Properties predicted by machine learning for known or invented materials (not simulated directly):

When Ta3Ti5Cr12 (Cmcm, No. 63) is calculated with ML-r²SCAN, the estimated band gap is 0.00 eV.
We ran ML-r²SCAN on CuAu6Zn2 (P42/mnm, No. 136) and found that its shear modulus is 22.5 GPa.
When the (111) surface plane of Rb2WSe3 (Fmmm, No. 69) is calculated with ML-RPBE, the adsorption energy of H by RPBE is 0.18 eV.
We ran ML-r²SCAN+rVV10 on glassy AlZrCaOx (Al:Zr:Ca = 56:22:22) (remark: a learned potential made the glass) and found that its Young's modulus is 116 GPa.
We ran ML-r²SCAN on a-Mo–Ti–Zr (69 at.% Mo, 28 at.% Ti and 3 at.% Zr) (remark: a learned potential made the glass) and found that its formation energy is 0.19 eV/atom.
We ran ML-HSE06+D3 on Ba2MnTe3 (Pnma, No. 62) and found that its estimated band gap is 2.05 eV.
When cubic AlAs(110) grown on monoclinic V2O5(001) is calculated with ML-r²SCAN+rVV10 with HSE06 band edges, the valence offset (film less substrate) is 1.97 eV.
When Sr25Sm2Mg2B4O36 (P21, No. 4) is calculated with ML-r²SCAN, the formation energy is -3.03 eV/atom.